Output of a DFT surrogate for materials that may not exist

Compound & Method & Remark & Hole barrier from the first layer into the second [eV] \\
\hline
In$_{0.375}$Al$_{0.375}$Ga$_{0.25}$As$_{0.625}$P$_{0.375}$–In$_x$Al$_{1-x}$As (x = 0.125) heterointerface, pseudomorphic on InP(001) & ML-HSE06+SOC & this method failed a lab check & 0.1 \\
GaAs$_{1-x}$Sb$_x$ (x = 0.625)–In$_x$Al$_{1-x}$P (x = 0.9375) heterointerface, pseudomorphic on InP(001) & ML-HSE06+SOC & this method failed a lab check & 1.0 \\